Machine-learning estimates, not calculations

We ran ML-estimated r2SCAN+rVV10 on SrSnO3(001) with a BiInO3(100) overlayer and found that its interfacial work of separation is 2.5 J/m^2. We ran ML-estimated r2SCAN+rVV10 on TaRuSb(100) with an Al(110) overlayer (remark: this method failed a lab check: work of separation) and found that its interfacial work of separation is 2.5 J/m^2. When PrOI(001) with a TiN(100) overlayer is calculated with ML-estimated r2SCAN+rVV10 (remark: this method failed a lab check: work of separation), the interfacial work of separation is 0.4 J/m^2. We ran ML-estimated r2SCAN+rVV10 on P63/mmc MoSe2(0001) on Fm-3m LiI(111) and found that its interfacial work of separation is 0.3 J/m^2. When P63/mmc Mo2GaC(0001) on Pm-3m NdCd(110) is calculated with ML-estimated r2SCAN+rVV10, the interfacial work of separation is 3.3 J/m^2. When Cmcm YGe(010) on P63/m Si3N4(10-10) is calculated with ML-estimated r2SCAN+rVV10 (remark: this method failed a lab check: work of separation), the interfacial work of separation is 2.5 J/m^2. When Rb2Te(111) with a HfS2(0001) overlayer is calculated with ML-estimated r2SCAN+rVV10, the interfacial work of separation is 0.3 J/m^2. We ran ML-estimated r2SCAN+rVV10 on R-3m Bi(01-15) on C2/m Ni3Sn4(20-1) and found that its interfacial work of separation is 1.2 J/m^2.